Surrogate-model predictions

ZnSnBiSb (R3m, #160), (10-14) face | ML-r2SCAN+rVV10 | work function: 4.47 eV
F-43m BAs(110) on P63mc AlN(10-10), fit 2 | ML-r2SCAN+rVV10 with HSE06 band edges | valence offset (film less substrate): 2.81 eV
Cd2SnGeP4 (I-4, #82) | ML-r²SCAN | electronic permittivity by r2SCAN: 10.7
PaN(110)/AlN(10-10) interface | ML-r2SCAN+rVV10 (remark: this method failed a lab check) | work of separation: 2.28 J/m²